Every entry in this file is a machine-learned estimate of what the listed functional would return, not a calculated or measured result. Some random noise has been added.

For the Eb (neutral defects, positive means attraction) for a defect pair of the S vacancy and Ba at the Mo position in 2H-molybdenum(IV) sulfide (P6₃/mmc, no. 194), the ML-DFT-HSE06 value is about 3.59 eV.
For Re on the W sublattice in the first coordination shell of the B adatom in monolayer WSe2, ML-DFT-HSE06 gives the binding energy (drop in energy from two distant neutral defects to one neutral pair) as about 1.99 eV.
Modelling a N substitutional on F adjacent to a N interstitial defect in fluorite CaF2 with ML-DFT-HSE06, one finds that the E_bind (neutral defects, energy cost of separating the pair) is 7.5 eV.
For reference, the ML-DFT-HSE06 pair binding energy (neutral charge states, negative if unbound) for Ni occupying one Mo site next to a single S adatom in monolayer MoSe2 is about 0.8 eV.
Here the binding energy (positive if they attract) (between neutral defects) for the Fe interstitial paired with As replacing O in rutile GeO$_2$ is given by ML-DFT-HSE06 as 2.50 eV.
The table lists the ML-DFT-HSE06 binding energy (positive if they attract) (between neutral defects) for Li on Hf's site next to Sn on Hf's site in HfO2 (Pca21) as about 0.5 eV.
